# Neural-network predictions (not simulated directly)

compound & method & remark & result \\
\hline
AlAsP (P fraction 0.1875)/In0.25Al0.125Ga0.625P heterojunction (substrate: GaAs(001)) & ML-HSE06 with spin–orbit coupling & this method failed a lab check & CBM of In0.25Al0.125Ga0.625P relative to AlAs0.8125P0.1875 0.19 eV \\
InAs/In0.625Ga0.375As0.8125Sb0.1875 on InP(001) & ML-HSE06 with spin–orbit coupling & this method failed a lab check & CBM of In0.625Ga0.375As0.8125Sb0.1875 relative to InAs 0.15 eV \\
In0.1875Al0.8125As0.625Sb0.375/Hg0.25Cd0.75S0.9375Se0.0625 on InP(001) & ML-HSE06 with spin–orbit coupling & this method failed a lab check & CBM of Hg0.25Cd0.75S0.9375Se0.0625 relative to In0.1875Al0.8125As0.625Sb0.375 -1.23 eV \\
Si0.28125Ge0.71875/In0.0625Al0.9375As on Ge(110) & ML-HSE06 with spin–orbit coupling & this method failed a lab check & CBM of In0.0625Al0.9375As relative to Si0.28125Ge0.71875 0.07 eV \\
Al0.5Ga0.5Sb/In0.75Al0.25As0.5P0.5 on InAs(001) & ML-HSE06 with spin–orbit coupling & this method failed a lab check & CBM of In0.75Al0.25As0.5P0.5 relative to Al0.5Ga0.5Sb -0.78 eV \\
In0.25Ga0.75As0.1875P0.8125/In0.5625Ga0.4375As0.9375Sb0.0625 heterojunction (substrate: GaAs(110)) & ML-HSE06 with spin–orbit coupling & this method failed a lab check & CBM of In0.5625Ga0.4375As0.9375Sb0.0625 relative to In0.25Ga0.75As0.1875P0.8125 -0.51 eV \\
Si0.1875Ge0.8125/Si0.15625Ge0.84375 on Ge(001) & ML-HSE06 with spin–orbit coupling & this method failed a lab check & CBM of Si0.15625Ge0.84375 relative to Si0.1875Ge0.8125 0.02 eV \\
In0.8125Ga0.1875As0.375P0.625/InGaP (In fraction 0.625) heterojunction (substrate: InP(110)) & ML-HSE06 with spin–orbit coupling & this method failed a lab check & CBM of In0.625Ga0.375P relative to In0.8125Ga0.1875As0.375P0.625 0.09 eV \\
Si0.5625Ge0.4375/Si0.09375Ge0.90625 on Si0.03Ge0.97(001) & ML-HSE06 with spin–orbit coupling & this method failed a lab check & CBM of Si0.09375Ge0.90625 relative to Si0.5625Ge0.4375 0.41 eV \\
ZnSTe (Te fraction 0.375)/Si0.75Ge0.125Sn0.125 heterojunction (substrate: GaAs(001)) & ML-HSE06 with spin–orbit coupling & this method failed a lab check & CBM of Si0.75Ge0.125Sn0.125 relative to ZnS0.625Te0.375 -0.41 eV \\
Al0.25Ga0.75As/ZnS0.5625Te0.4375 on GaAs(001) & ML-HSE06 with spin–orbit coupling & this method failed a lab check & CBM of ZnS0.5625Te0.4375 relative to Al0.25Ga0.75As 0.19 eV \\
SiGe (Ge fraction 0.71875)/SiGe (Ge fraction 0.5) heterojunction (substrate: GaAs(110)) & ML-HSE06 with spin–orbit coupling & this method failed a lab check & CBM of Si0.5Ge0.5 relative to Si0.28125Ge0.71875 -0.11 eV \\
Hg0.1875Mg0.8125Se0.5625Te0.4375/CdSSe (Se fraction 0.8125) heterojunction (substrate: InAs(110)) & ML-HSE06 with spin–orbit coupling & this method failed a lab check & CBM of CdS0.1875Se0.8125 relative to Hg0.1875Mg0.8125Se0.5625Te0.4375 -0.79 eV \\
ZnO/In0.25Al0.75N on GaN(10−10) & ML-HSE06 with spin–orbit coupling & this method failed a lab check & CBM of In0.25Al0.75N relative to ZnO 0.42 eV \\
InAlAs (In fraction 0.0625)/In0.4375Al0.125Ga0.4375P heterojunction (substrate: Al0.0625Ga0.9375As(001)) & ML-HSE06 with spin–orbit coupling & this method failed a lab check & CBM of In0.4375Al0.125Ga0.4375P relative to In0.0625Al0.9375As 0.13 eV \\
Ge/In0.125Ga0.875As0.875P0.125 heterojunction (substrate: In0.6875Al0.3125P(001)) & ML-HSE06 with spin–orbit coupling & this method failed a lab check & CBM of In0.125Ga0.875As0.875P0.125 relative to Ge 0.01 eV \\
Hg0.1875Zn0.25Cd0.4375Mg0.125Te/CdSTe (Te fraction 0.6875) heterojunction (substrate: CdTe(001)) & ML-HSE06 with spin–orbit coupling & this method failed a lab check & CBM of CdS0.3125Te0.6875 relative to Hg0.1875Zn0.25Cd0.4375Mg0.125Te -0.23 eV \\
SiGe (Ge fraction 0.8125)/SiGe (Ge fraction 0.5) heterojunction (substrate: Si(001)) & ML-HSE06 with spin–orbit coupling & this method failed a lab check & CBM of Si0.5Ge0.5 relative to Si0.1875Ge0.8125 -0.13 eV \\
In0.3125Al0.25Ga0.4375As0.25P0.75/In0.125Ga0.875As0.5625P0.4375 heterojunction (substrate: GaAs(110)) & ML-HSE06 with spin–orbit coupling & this method failed a lab check & CBM of In0.125Ga0.875As0.5625P0.4375 relative to In0.3125Al0.25Ga0.4375As0.25P0.75 -0.24 eV \\
Hg0.0625Cd0.125Mg0.8125S0.3125Te0.6875/ZnMgTe (Zn fraction 0.3125) heterojunction (substrate: Zn0.3125Mg0.6875Te(001)) & ML-HSE06 with spin–orbit coupling & this method failed a lab check & CBM of Zn0.3125Mg0.6875Te relative to Hg0.0625Cd0.125Mg0.8125S0.3125Te0.6875 0.55 eV \\
InAlAs (In fraction 0.75)/In0.75Al0.25As0.125P0.875 heterojunction (substrate: GaAs(001)) & ML-HSE06 with spin–orbit coupling & this method failed a lab check & CBM of In0.75Al0.25As0.125P0.875 relative to In0.75Al0.25As 0.39 eV \\
In0.25Ga0.75N/In0.1875Al0.8125N on GaN(10−10) & ML-HSE06 with spin–orbit coupling & this method failed a lab check & CBM of In0.1875Al0.8125N relative to In0.25Ga0.75N 0.86 eV \\
SiGe (Ge fraction 0.65625)/SiGe (Ge fraction 0.15625) heterojunction (substrate: Si0.78125Ge0.21875(001)) & ML-HSE06 with spin–orbit coupling & this method failed a lab check & CBM of Si0.84375Ge0.15625 relative to Si0.34375Ge0.65625 -0.25 eV \\
AlAsP (P fraction 0.0625)/In0.3125Al0.25Ga0.4375P heterojunction (substrate: GaAs(001)) & ML-HSE06 with spin–orbit coupling & this method failed a lab check & CBM of In0.3125Al0.25Ga0.4375P relative to AlAs0.9375P0.0625 0.10 eV \\